formula  symmetry  theory  estimated band gap [eV]
rhombohedral CoInF6  R-3, No. 148  ML-GW (G0W0 from r²SCAN)  4.3
trigonal B4NP3  P3m1, No. 156  ML-GW (G0W0 from r²SCAN)  1.9
trigonal Hf6NbAlSn2O20  P3, No. 143  ML-DD-RSH-CAM with spin-orbit coupling  5.9
triclinic Li4Ce3YGe3Se11  P-1, No. 2  ML-HSE06 hybrid DFT  2.1
hexagonal Ac4H8Cl3F  P-62m, No. 189  ML-HSE06 hybrid DFT  4.1
tetragonal Mn2BeSi3  I41md, No. 109  ML-HSE06 with spin-orbit coupling  1.2
H8C7N3O2  P21  ML-HSE06 hybrid DFT  3.8
orthorhombic YSeBr  Pmmn, No. 59  ML-HSE06 hybrid DFT  3.2
rhombohedral Na3Y4AgSe6S2  R-3m, No. 166  ML-GW (G0W0 from HSE06)  3.3
V2GeSb2O8  P-1  ML-HSE06 hybrid DFT  2.5
cubic CaHf3Fe7PdN6  P-43m, No. 215  ML-HSE06 hybrid DFT  0.0
monoclinic Mg(C2H4)2(BH4)  Cc, No. 9  ML-HSE06 hybrid DFT  6.4
RbLiSnAs2  C2/m  ML-GW (G0W0 from r²SCAN)  0.9
monoclinic Zn5As5P3Se2  P21/c, No. 14  ML-HSEsol  1.6
orthorhombic LiZr3BiO8  Imm2, No. 44  ML-HSE06 hybrid DFT  4.5
orthorhombic SiGe2O6  Cmm2, No. 35  an ML model of an optimally tuned hybrid with spin-orbit coupling  6.2